Estimated by a model fitted to DFT

zinc-blende GaAs (F-43m), Cu_Ga substitution next to Na at a Ga site by estimated HSE06 → binding energy at E_F = mid-gap -0.37 eV
baddeleyite-type HfO2, Be_Hf-F_i pair by ML-estimated HSE06 → reaction energy gain for Be_Hf(0) + F_i(-1) → Be_Hf–F_i(-1) 1.98 eV